Surrogate-model predictions

surrogate r²SCAN gives migration of the B interstitial in aluminum arsenide (charge state +3) a migration barrier of 0.89 eV.

surrogate r²SCAN predicts that migration of the Nb interstitial in α-quartz silicon dioxide (charge state +1) has a migration barrier of 1.06 eV.

estimated r²SCAN predicts that Ar migration by the interstitial mechanism in InP [F-43m] (zinc-blende, charge +2) has a migration barrier of 1.39 eV.

ML-estimated r²SCAN predicts that Hf migration by the vacancy mechanism in GaSb [F-43m] (zinc-blende, on Ga's site, paired with a vacancy of Ga, charge -2) has a migration barrier of 2 eV.

ML-r²SCAN gives migration of the Hf interstitial in fluorite-type calcium fluoride (charge state +2) a migration barrier of 2.13 eV.

surrogate HSE gives migration of the Ca interstitial in ordered crystalline IGZO (charge state +2) a migration barrier of 1.13 eV.

ML-predicted r²SCAN predicts that Hf migration by the interstitial mechanism in ZnTe [F-43m] (zinc-blende, charge +1) has a migration barrier of 1.53 eV.

ML-r²SCAN gives migration of the P interstitial in 4H-silicon carbide (charge state +1) a migration barrier of 1.59 eV.